| Crystal | Symmetry | Method | Remark | Result |
|---|---|---|---|---|
| PrPdGa2 | Cmcm, No. 63 | ML-r2SCAN | - | modulus of elasticity in shear 37.8 GPa |
| glassy Y-doped SiO2 (17 cation % Y) | - | ML-HSE06 | a learned potential made the glass | estimated bandgap with tail states 6.00 eV |